# Surrogate-model predictions for possibly hypothetical materials

* Y2ScAl6 (space group P6/mmm): ML-r²SCAN lowest plasmon energy ħω_pl 14.7 eV
* CuNiSb8As8Rh6 (space group P4/nmm): ML-r²SCAN lowest plasmon energy ħω_pl 18.8 eV
* Y₆Ni₂Rh (space group Immm): ML-r²SCAN lowest plasmon energy ħω_pl 12.2 eV
* MgSnPt4Rh2 (space group P4/mmm): ML-r²SCAN lowest plasmon energy ħω_pl 21.2 eV